Estimates for ideal, clean interfaces

compound; method; remark; work of separation [J/m²]
Im-3m Na(100) on I4/m Ta4N5(001); ML-estimated r2SCAN+rVV10; -; 0.9
Ru (10-11) [P6_3/mmc]/YNi2 (111) [Fd-3m] junction; ML-estimated r2SCAN+rVV10; -; 4
Ti5Si4 (100) [P4_12_12]/NaYS2 (0001) [R-3m] junction; ML-estimated r2SCAN+rVV10; this method failed a lab check: work of separation; 0.7
InTe (100) [Fm-3m]/Sb2Te3 (0001) [R-3m] junction; ML-estimated r2SCAN+rVV10; this method failed a lab check: work of separation; 0.3
Tm2O2S (0001) [P-3m1]/CaMg2N2 (0001) [P-3m1] junction; ML-estimated r2SCAN+rVV10; -; 1.9
SiO2 (01-11) [P3_221]/MgSb2O6 (001) [P4_2/mnm] junction; ML-estimated r2SCAN+rVV10; -; 2.2
SrHBr (001) [P4/nmm]/Ge4As2Te7 (0001) [R-3m] junction; ML-estimated r2SCAN+rVV10; -; 0.2
Pa-3 RuTe2(100) on P42/mnm SnO2(110); ML-estimated r2SCAN+rVV10; -; 1
Fm-3m LaSe(100) on P63/mmc Nb2AlC(0001); ML-estimated r2SCAN+rVV10; -; 2.1
NiSi2 (110) [Fm-3m]/LiO (11-20) [P6_3/mmc] junction; ML-estimated r2SCAN+rVV10; this method failed a lab check: work of separation; 1.1
K (110) [Im-3m]/Mo (111) [Im-3m] junction; ML-estimated r2SCAN+rVV10; -; 1.1
P63/mcm Hf5Ge3(10-10) on Pnma YScO3(100); ML-estimated r2SCAN+rVV10; this method failed a lab check: work of separation; 2.5
C (0001) [P6_3/mmc]/BaF2 (110) [Fm-3m] junction; ML-estimated r2SCAN+rVV10; this method failed a lab check: work of separation; 0.3
Ti5Al2C3 (0001) [R-3m]/SnO2 (110) [P4_2/mnm] junction; ML-estimated r2SCAN+rVV10; this method failed a lab check: work of separation; 4.3
Os (0001) [P6_3/mmc]/IrGe (101) [Pnma] junction; ML-estimated r2SCAN+rVV10; -; 4.2
Cmcm YSi(001) on Fm-3m LiBr(100); ML-estimated r2SCAN+rVV10; this method failed a lab check: work of separation; 0.5